Estimates, from a fitted model

For each compound: ML-estimated melting point [kelvins]; ML-estimated enthalpy of formation from the elements [eV/atom]; ML-estimated shear modulus G [GPa]
FeI3: 619 -0.30 7.8
I₆K₃La: 825 -1.69 5.3
Sb₂Rh₃Se₂: 1290 -0.49 47.2
KBeSb: 1218 -0.32 22.7
KZnCl₃: 582 -1.82 8.8
SrSiAs₂: 1465 -0.73 24.3
CaBi: 1332 -0.88 19.6
Ag₂TeCl₆: 624 -0.66 7.1
CsDy₂Cl₇: 989 -2.58 10.5
Na₂Sr₃Ge₃SO₁₃: 1493 -2.46 33.3
Ba₁.₉₉Sr₀.₀₁CrCl₇: 1032 -2.33 13.0
Cu₄LuPt: 1478 -0.38 52
Cr₃Sb: 1543 -0.05 66
Zr₃TaFe₈: 1906 -0.23 79
Cu2Sn(AsS3)2: 789 -0.32 20.1
FeIn2O4 (Fd-3m): 1973 -1.78 53
In₉Si₂₆Pd₈: 1034 -0.21 42.7
Mn3Ga2Se2: 1086 -0.50 28.3
Ag₄Si₂₀Ru₃: 1273 -0.12 63
ScSbO₄: 2121 -2.65 100
I₂O₇: 465 -0.14 23.7
SrMn₄Ni₃O₁₈: 1100 -1.45 35.4
S₇Cl₂: 311 -0.11 5.1
Rb₃Cd₄F₁₁: 1223 -2.64 23.7